# Predictions of a model fitted to DFT for possibly hypothetical materials (not simulated directly)

LaMg$_{2}$Al$_{4}$ (Pnma) / ML-r2SCAN meta-GGA / DOS at the Fermi level (SOC included) 0.372 per eV per atom
NiZrSnO$_{6}$ (P312) / ML-r2SCAN+U / c-axis hole effective mass 1.90 mₑ
LuAl$_{6}$Ge$_{3}$TeBrO$_{16}$ (P$\bar{1}$), at a temperature of 300 K / ML-r2SCAN meta-GGA / median free path ℓ of the phonons that carry heat 39 nm
NbMnCo$_{2}$ (P4/mmm) / ML-r2SCAN meta-GGA / ε$_{2}$ at 0.75 eV excluding the intraband (Drude) term 27.7